Properties predicted by machine learning (not first-principles results)

With ML-DFT (r2SCAN), we obtain for the (10-17) surface of Hf2BBi2 (space group R-3m) a surface energy of 0.5 J m-2. With ML-r2SCAN+rVV10, we obtain for Cs₂RbLaBr₆ (space group P2₁/c) a m_e* of 31 m_0. Calculations on the (321) surface of Y₄FeAl₃ (space group Im-3m) with ML-DFT (r2SCAN) yield a workfunction of 3.2 eV. With ML-RPBE, we obtain for the (100) surface of Cd2In2Se5 (space group P21) an E_ads(H) from RPBE of 0.9 eV.